{"compound": "HfAl3Si", "space_group": "Pbcm", "system": "(110) surface", "method": "ML-DFT-r2SCAN", "surface energy [J/m²]": 1.31}
{"compound": "BiAuW5", "space_group": "R3m, No. 160", "method": "ML-PBEsol + spin-orbit coupling", "resistivity ρ at 300 K [μΩ cm]": 34.3}
{"compound": "4H-SiC (000-1) covered by Lu", "method": "ML-DFT-r2SCAN", "interfacial energy [J/m²]": 0.56}
{"compound": "CoMnIn2Se6", "space_group": "P-31m", "method": "ML-DFT-r2SCAN", "predicted bandgap energy [eV]": 0.00}
{"compound": "MoB (110) (α-MoB type)/Bi (0001) interface", "method": "ML-r²SCAN+rVV10", "remark": "this method failed a lab check", "interface separation energy [J/m²]": 1.15}
{"compound": "AlAs (110) covered by Zr2Rh", "method": "ML-DFT-r2SCAN", "interfacial energy [J/m²]": 0.15}
{"compound": "BiGaAsN3O13", "space_group": "I4_1md, No. 109", "method": "ML-DFT-r2SCAN", "Tr(κL)/3 of the isotopically pure material at room temperature (BTE, r2SCAN functional) [W/m-K]": 0.91}
{"compound": "La2SiO5 (100) (X1 oxyorthosilicate type)/Ca (111) interface", "method": "ML-r²SCAN+rVV10", "remark": "this method failed a lab check", "interface separation energy [J/m²]": 1.05}
{"compound": "(105)-oriented PtPd5Sc6 surface", "space_group": "Immm, No. 71", "method": "ML-DFT-r2SCAN", "WF [eV]": 3.51}
{"compound": "CaWO4 (001) (scheelite type)/Ni (001) interface", "method": "ML-r²SCAN+rVV10 with HSE06 band edges", "n-type barrier height [eV]": 1.37}
{"compound": "BiZnSr2P", "space_group": "P2_1/m, No. 11", "system": "La(Sr)", "method": "ML-r²SCAN+rVV10 with HSE06 band edges", "remark": "further charges may be stable", "ε(1+/0) − Ev [eV]": 0.75}
{"compound": "In4CdMgS8", "space_group": "P1, No. 1", "method": "ML-r²SCAN and r²SCAN+rVV10", "static relative permittivity": 9.4}
{"compound": "Zr5Ge2", "space_group": "C2/c, No. 15", "system": "Ge and Zr on each other's sites, charge: 0", "method": "ML-DFT-r2SCAN", "swap energy ΔE_swap for two nearby atoms [eV]": 2.95}
{"compound": "TiN (100)/single-layer α-In2Se3 (octahedral In down)", "method": "ML-r²SCAN+rVV10", "unrelaxed interfacial cleavage energy [J/m²]": 1.04}
{"compound": "Ta3Co4Zn", "space_group": "P4/mmm", "system": "Zn and Co on each other's sites, charge: 0", "method": "ML-DFT-r2SCAN", "swap energy ΔE_swap for two nearby atoms [eV]": 0.37}
{"compound": "C24H26N2S14Ca2", "space_group": "P-1, No. 2", "method": "ML-DFT-HSE06", "predicted bandgap energy [eV]": 2.90}
{"compound": "Zn2Ag7Ge2HSe8S2", "space_group": "I-4", "method": "ML-r²SCAN+rVV10", "modulus of rigidity [GPa]": 13.4}
{"compound": "scandium", "space_group": "P6_3/mmc, No. 194", "system": "dilute Ta solute", "method": "ML-DFT-r2SCAN", "ΔH_sol (elemental solute reference) [eV]": 0.86}
{"compound": "MgF2 (101) deposited on Au (111)", "method": "ML-r²SCAN+rVV10", "remark": "this method failed a lab check", "work of separation per unit area [J/m²]": 0.54}
{"compound": "FeTi5", "space_group": "Cm, No. 8", "method": "ML-DFT-r2SCAN", "ωp [eV]": 2.38}
{"compound": "aluminium", "system": "dilute Ga solute", "method": "ML-DFT-r2SCAN", "ΔH_sol (elemental solute reference) [eV]": 0.30}
{"compound": "glassy tantalum boron oxide (Ta0.97B0.03O2.47)", "method": "ML-r²SCAN+rVV10", "remark": "a learned potential made the glass", "dens. [g/cm3]": 7.35}
{"compound": "(110)-oriented Cr2Al2FeZnO8 surface", "space_group": "Imm2, No. 44", "method": "ML-RPBE", "RPBE-calculated hydrogen adsorption energy ΔE_H* [eV]": -0.18}
{"compound": "Y3V2Ga4Ge3", "space_group": "C2/m", "method": "ML-DFT-PBEsol", "predicted bandgap energy [eV]": 0.00}
{"compound": "Y6CP2", "space_group": "P2_1/c, No. 14", "method": "ML-DFT-r2SCAN", "resistivity ρ at 300 K [μΩ cm]": 166}
{"compound": "Y7GdO12", "space_group": "I212121", "method": "ML-DFT-r2SCAN", "remark": "without LO-TO splitting", "highest-frequency Γ mode without LO–TO splitting [1/cm]": 585}
{"compound": "(10-1)-oriented CaGe2O5 surface", "space_group": "C2/c, No. 15", "system": "from the bulk band edges", "method": "ML-DFT-r2SCAN", "ionization potential (IP) [eV]": 7.37}
{"compound": "(100)-oriented SnCa3Se4 surface", "space_group": "C2/c, No. 15", "method": "ML-r²SCAN+rVV10", "ionization potential (IP) [eV]": 4.47}
{"compound": "(120)-oriented Zr5LaGe4 surface", "space_group": "P4/m, No. 83", "method": "ML-DFT-r2SCAN", "surface energy [J/m²]": 1.58}
{"compound": "amorphous Si66Ba24Ti10 oxide", "method": "ML-r²SCAN+rVV10", "remark": "a learned potential made the glass", "dens. [g/cm3]": 3.34}
{"compound": "TiO2 (101) (anatase structure)/Pt (111) interface", "method": "ML-r²SCAN+rVV10 with HSE06 band edges", "n-type barrier height [eV]": 0.58}
{"compound": "AlO_x-inserted amorphous SiO2/HfO2 at a cation dose of 3.6×10¹⁴ cm⁻²", "method": "ML-DFT-r2SCAN", "remark": "a learned potential made the glass; this method failed a lab check; the HfO2 is largely crystalline", "change in threshold voltage [V]": 0.200}